Surrogate-model predictions

compound, method, remark, result
Pm3̄m YPt₃(100)/Cmcm BaPd(010), estimated r2SCAN+rVV10, -, work per unit area to separate the interface into two free surfaces 2.2 J m-2
P3̄m1 tantalum hemicarbide (0001)/P6₃/mmc osmium(101̄0), estimated r2SCAN+rVV10, -, work per unit area to separate the interface into two free surfaces 6.6 J m-2
I4₁md niobium arsenide (101)/Pm3̄m RbHgF₃(100), estimated r2SCAN+rVV10, this method failed a lab check: work of separation, work per unit area to separate the interface into two free surfaces 2.6 J m-2
MnP-structured platinum silicide (111)/AgMg(110) interface, estimated r2SCAN+rVV10, "this method has passed no lab check, and failed one on pairs that react", reversible work per unit area to separate the interface into two free surfaces 2.3 J m-2